# A fitted model's guesses for real and hypothetical materials

ML-DFT-r2SCAN gives FrH2BrF8 (#12) an effective mass of a hole (m*h) of 10.6 m₀.

ML-r2SCAN+rVV10 with HSE06 band edges predicts that Ni(111) bonded to Y2SiO5(001) has a Schottky barrier to the conduction band of 3.39 eV.